Properties predicted by machine learning (not simulated directly)

With ML-r2SCAN+rVV10 with HSE06 band edges, we obtain for interstitial Te in HgAl2Te4 [I-4] (remark: further charges may be stable) a transition level ε(+1/0) measured from the VBM of 0.6 eV. Calculations on ScAg4 deposited on GaN(10-10) with ML-r2SCAN yield an areal energy density of the interface of 0.2 J/m2. Calculations on a dilute Rh solute in W [Im-3m] with ML-r2SCAN yield a solution energy referenced to the solute's elemental chemical potential of 1.0 eV. Calculations on the (21-30) surface of CuZr2N3 [P63/mmc] with ML-r2SCAN yield a surface energy σ of 1.6 J/m2. Calculations on amorphous Ag15Se75S10 with ML-r2SCAN with HSE06's shift (remark: a learned potential made the glass; this method failed a lab check) yield an estimated Tauc band gap of 0.9 eV. With ML-r2SCAN, we obtain for Sr and Y on each other's sites in SrYBO4 [P21/m] (charge: 0) an energy cost of swapping two nearby atoms of 1.3 eV. Calculations on a hydrogen interstitial (H_i) in Ba3Mo6O33Te4Zn3 [P-1] with ML-r2SCAN with HSE06 band edges (remark: further charges may be stable) yield a transition level ε(+1/0) measured from the VBM of 2.8 eV. With ML-r2SCAN, we obtain for BaHgSe2 [Pmn2_1] an ε_inf of 7.0. With ML-HSE06 + SOC, we obtain for an AlAsP (P fraction 0.5625)/InGaP (In fraction 0.25) heterostructure, (001) orientation, at the in-plane lattice constant of ZnSe (remark: this method failed a lab check) a conduction band offset of In0.25Ga0.75P with respect to AlAs0.4375P0.5625 of 0.4 eV. With ML-r2SCAN, we obtain for Zr4PdSn [P4/mcc] a G of 36 GPa. With ML-r2SCAN, we obtain for Zr3Hf on amorphous HfSiO4 with 2 O/nm² between them (remark: a learned potential made the glass; this method failed a lab check) an effective work function of 3.9 eV. With ML-HSE06 + SOC, we obtain for an AlGaSb (Al fraction 0.625)/In0.5Al0.5As0.5Sb0.5 heterostructure, (001) orientation, at the in-plane lattice constant of InAs (remark: this method failed a lab check) a valence band offset of Al0.625Ga0.375Sb with respect to In0.5Al0.5As0.5Sb0.5 of 0.3 eV. With ML-r2SCAN+rVV10, we obtain for amorphous germanium-silicon-tellurium-sulfur (20 at.% Ge, 12 at.% Si, 50 at.% Te and 18 at.% S) (remark: a learned potential made the glass) a ΔE_form of -0.1 eV per atom. Calculations on a Ru3Ca/HfO2 gate stack with ML-r2SCAN (remark: a learned potential made the glass) yield an unrelaxed work of adhesion of 2.6 J/m2. Calculations on a fluorine substitutional on sulfur (F_S) in keutschite (AgAsCu2S4) with ML-r2SCAN with HSE06 band edges (remark: further charges may be stable) yield a transition level ε(0/−1) measured from the VBM of 0.6 eV. Calculations on a-Pb-Hf-W-Ta-O (cation ratio Pb:Hf:W:Ta = 54:22:12:12) with ML-r2SCAN+rVV10 (remark: a learned potential made the glass) yield an E-modulus of 45 GPa. With ML-r2SCAN, we obtain for the (101) Co5Cu4Si surface [P4/mmm] a work function φ of 4.6 eV. Calculations on the (110) surface of NbCu3Po4 [P-43m] with ML-r2SCAN+rVV10 yield an ionization potential of 4.4 eV. Calculations on amorphous BaCaO2 on 4H-SiC with ML-r2SCAN with hybrid band edges (remark: a learned potential made the glass; this method failed a lab check) yield a conduction band discontinuity (BaCaO2 relative to 4H-SiC) of -0.6 eV. With ML-r2SCAN, we obtain for the (110) GePtSr2 surface [Cmcm] a r²SCAN adsorption energy of H of -0.5 eV. With ML-r2SCAN, we obtain for N5YZr2 [P4/mmm] a formation energy of -1.3 eV per atom. With ML-r2SCAN+U, we obtain for ordered YAl1.5Ga0.5FeO6 [C2/c] an estimated energy gap of 2.7 eV. Calculations on amorphous B46Si36P18 oxide with ML-r2SCAN+rVV10 (remark: a learned potential made the glass) yield an E-modulus of 43 GPa. With ML-r2SCAN+rVV10, we obtain for a Mo2N(001)/PbClF(001) stack (remark: this method failed a lab check) a work per unit area to separate the interface into two free surfaces of 0.9 J/m2. With ML-r2SCAN+rVV10 with HSE06 band edges, we obtain for Fm-3m Ac(111) on Fd-3m Y2Ti2O7(110) (remark: this method failed a lab check) an n-type Schottky barrier of 0.5 eV. With ML-r2SCAN+rVV10 with HSE06 band edges, we obtain for a hydrogen interstitial (H_i) in InP [F-43m] (growth conditions giving the lowest defect formation energy) (remark: further charges may be stable) a defect formation energy with E_F halfway between the VBM and CBM of 1.6 eV. With ML-r2SCAN with HSE06 band edges, we obtain for a tungsten substitutional on lanthanum (W_La) in InLa3O6 [Cmc2_1] (growth conditions giving the lowest defect formation energy) (remark: further charges may be stable) a defect formation energy with E_F halfway between the VBM and CBM of 1.3 eV. With ML-r2SCAN+rVV10 with HSE06 band edges, we obtain for an oxygen substitutional on sulfur (O_S) in CsS3ScZn [R3m] (growth conditions giving the lowest defect formation energy) (remark: further charges may be stable) a defect formation energy with E_F halfway between the VBM and CBM of 0.8 eV. Calculations on FeP2(010) covered by MgI2(0001) with ML-r2SCAN+rVV10 with HSE06 band edges yield a valence band offset of MgI2 with respect to FeP2 of -0.7 eV. With ML-r2SCAN, we obtain for W3Cd on amorphous ZrO2 (remark: a learned potential made the glass; this method failed a lab check) an effective work function of 4.0 eV. With ML-r2SCAN, we obtain for Au5Mg2PdSnV3 [C2/m] a G of 39 GPa. With ML-r2SCAN, we obtain for CaTe8Zn7 [P3m1] an ε_inf of 7.2.